Estimated by a model fitted to DFT

{"formula": "monoclinic NbTe2 (20-1) covered by tetragonal MoO2 (101)", "xc": "ML-estimated r²SCAN+rVV10", "work of separation (WoS) [J m-2]": 0.7}
{"formula": "tetragonal Hf3Te2 (001) covered by tetragonal WSi2 (001)", "xc": "ML-estimated r²SCAN+rVV10", "work of separation (WoS) [J m-2]": 0.7}
{"formula": "cubic RuS2 (100) covered by rhombohedral Zr3O (10-11)", "xc": "ML-estimated r²SCAN+rVV10", "remark": "this method failed a lab check: work of separation", "work of separation (WoS) [J m-2]": 4}
{"formula": "fcc Pd (110) covered by α2-Ti3Al (10-10)", "xc": "ML-estimated r²SCAN+rVV10", "work of separation (WoS) [J m-2]": 5.1}